Machine-learning estimates, not calculations

{"compound": "wurtzite gallium(III) nitride", "space_group": "No. 186", "system": "complex formed by N-site O and Ga-site Na (O_N–Na_Ga)", "method": "ML-estimated HSE06", "pair binding energy for Na_Ga^1- + O_N^1+ → (Na_Ga–O_N)^0 (> 0 is attractive) [eV]": 1.45}
{"compound": "monoclinic hafnium dioxide", "system": "complex formed by Hf-site Lu and Hf-site C (Lu_Hf–C_Hf)", "method": "ML-HSE06", "pair binding energy for C_Hf^4- + Lu_Hf^1- → (C_Hf–Lu_Hf)^5- (> 0 is attractive) [eV]": -0.49}
{"compound": "monoclinic zirconium oxide", "space_group": "No. 14", "system": "complex formed by Zr-site Ti and O-site S (Ti_Zr–S_O)", "method": "ML-predicted HSE06", "pair binding energy for neutral pair from neutral constituents (> 0 is attractive) [eV]": 0.64}
{"compound": "corundum (aluminium oxide)", "system": "complex formed by an interstitial Cr atom and an interstitial Cr atom (Cr_i–Cr_i)", "method": "ML-predicted HSE06", "pair binding energy for Cr_i^3+ + Cr_i^3+ → (Cr_i–Cr_i)^6+ (> 0 is attractive) [eV]": -2.21}
{"compound": "4H-carborundum", "space_group": "No. 186", "system": "complex formed by C-site N and C-site Cr (N_C–Cr_C)", "method": "ML-HSE06", "pair binding energy for EF at the CBM (> 0 is attractive) [eV]": 0.81}